ML estimates for materials that may not exist (not simulated directly)

| compound | method | remark | mass density [g/cm³] |
|---|---|---|---|
| melt-quenched amorphous silicon titanium zirconium oxynitride (Si0.63Ti0.27Zr0.1O1.217N0.522) | ML-r²SCAN+rVV10 | a learned potential made the glass | 3.21 |
| melt-quenched amorphous Se0.42Te0.27Sb0.16Ge0.15 | ML-r²SCAN+rVV10 | a learned potential made the glass | 5.00 |
| a-Co0.73Ta0.27 | ML-DFT (r2SCAN) | a learned potential made the glass | 12.09 |
| melt-quenched amorphous Hf0.49Zr0.23Si0.14Nb0.14O2.07 | ML-r²SCAN+rVV10 | a learned potential made the glass | 6.80 |
| melt-quenched amorphous Si0.75B0.09Zn0.1Ge0.06O1.86 | ML-r²SCAN+rVV10 | a learned potential made the glass | 2.47 |
| melt-quenched amorphous W0.58Zn0.42O2.16 | ML-r²SCAN+rVV10 | a learned potential made the glass | 5.83 |
| melt-quenched amorphous yttrium lanthanum oxynitride (Y0.9La0.1O1.128N0.248) | ML-r²SCAN+rVV10 | a learned potential made the glass | 5.16 |
| melt-quenched amorphous In0.87Si0.13Ox | ML-r²SCAN+rVV10 | a learned potential made the glass | 6.35 |
| a-Co0.79Y0.12B0.05Al0.04 | ML-DFT (r2SCAN) | a learned potential made the glass | 7.53 |
| melt-quenched amorphous Sn0.73Ga0.17Ge0.1O1.92 | ML-r²SCAN+rVV10 | a learned potential made the glass | 6.22 |
| amorphous Fe78Te9La13 | ML-DFT (r2SCAN) | a learned potential made the glass | 7.11 |
| amorphous Zr67Al23Fe10 oxynitride with 51% N | ML-r²SCAN+rVV10 | a learned potential made the glass | 5.13 |